Estimated by a model fitted to DFT

compound; method; remark; work of separation [J m-2]
interface between Li(110) and YAlO3(100); ML-r2SCAN+rVV10; this method failed a lab check: a work of adhesion's change between two substrates; 1.3
SnSe(010) (Cmcm) grown on Ba3TiS5(001); ML-r2SCAN+rVV10; -; 0.6
Pm-3n V3Sb(100) on I4/mmm TiGa3(001); ML-r2SCAN+rVV10; -; 3.2
AuSn(10-10) grown on Cs2S(001); ML-r2SCAN+rVV10; this method failed a lab check: work of separation; 0.8
interface between AgMg(110) and LiCl(001); ML-r2SCAN+rVV10; this method failed a lab check: a work of adhesion's change between two substrates; 0.3
Pm-3m TbHg(111) on Pnma GeSe(100); ML-r2SCAN+rVV10; this method failed a lab check: work of separation; 2
P63/mmc Ti2GaC(0001) on Pm-3m SmRh(111); ML-r2SCAN+rVV10; -; 3.8
Mg(10-11) grown on BaMg2Sb2(10-11); ML-r2SCAN+rVV10; this method failed a lab check: work of separation; 0.7
Sc3InN(110) grown on GaAs(110); ML-r2SCAN+rVV10; this method failed a lab check: work of separation; 1.8
P63/mmc Zr2InN(0001) on P6/mmm NbB2(10-11); ML-r2SCAN+rVV10; -; 4.4
TbMg(111) grown on V3Ge(110); ML-r2SCAN+rVV10; -; 3.1
BaSnF6(01-12) grown on MgWO4(110); ML-r2SCAN+rVV10; -; 1.3
AgScO2(0001) grown on BaSb2O6(11-20); ML-r2SCAN+rVV10; -; 0.9
P6/mmm YCu5(0001) on Pnma PdSi(101); ML-r2SCAN+rVV10; -; 3
MoSi2(110) grown on FeSn(0001); ML-r2SCAN+rVV10; -; 3.9
interface between V(110) and N-ended tungsten carbide-structured TaN(0001); ML-r2SCAN+rVV10; this method has passed no lab check, and failed one on pairs that react; 7
P42/mnm IrO2(110) on Fm-3m SrS(100); ML-r2SCAN+rVV10; this method failed a lab check: work of separation; 1
Ag(111) grown on cubic CuI(100); ML-r2SCAN+rVV10; this method failed a lab check: work of separation; 0.6
interface between Ag(001) and Al-ended AlB2(0001); ML-r2SCAN+rVV10; this method has passed no lab check, and failed one on pairs that react; 2.2
interface between Mo(110) and SrF2(111); ML-r2SCAN+rVV10; this method failed a lab check: a work of adhesion's change between two substrates; 0.6
Pm-3m HfRu(100) on P4/mbm Ta3B2(100); ML-r2SCAN+rVV10; -; 6.3
BiInO3(100) grown on MgGeAs2(110); ML-r2SCAN+rVV10; -; 1.4
Im-3m Na(110) on F-43m InP(110); ML-r2SCAN+rVV10; this method failed a lab check: work of separation; 1.1
Pt(111) grown on LaNbO4(110); ML-r2SCAN+rVV10; this method failed a lab check: work of separation; 1
NbAs(103) grown on In2Ge2O7(110); ML-r2SCAN+rVV10; this method failed a lab check: work of separation; 1.2
LuIr2(111) grown on Ti6O(0001); ML-r2SCAN+rVV10; -; 6.2
ScB2(10-11) grown on MgSe2(100); ML-r2SCAN+rVV10; this method failed a lab check: work of separation; 2.1
VIr3(111) grown on ZrRu(100); ML-r2SCAN+rVV10; -; 4.9
Nb5N6(10-12) grown on FePt(101); ML-r2SCAN+rVV10; -; 2.1
Ag(111) on N-ended Ta2N(0001) (ε-Fe2N structure); ML-r2SCAN+rVV10; this method has passed no lab check, and failed one on pairs that react; 1.3
Ca(110) grown on IrO2(110); ML-r2SCAN+rVV10; -; 4.5
Au(100) grown on RbErS2(0001); ML-r2SCAN+rVV10; this method failed a lab check: work of separation; 0.4